Surrogate-model predictions

ML-r2SCAN+rVV10 run on rhombohedral Sr3P2O8 (0001)/pyrite-type RuTe2 (111) junction finished: interface separation energy = 0.4 J m-2
ML-r2SCAN+rVV10 run on L12 ScRh3 (110)/cubic Cu3TaSe4 (110) junction (remark: this method failed a lab check: work of separation) finished: interface separation energy = 2.15 J m-2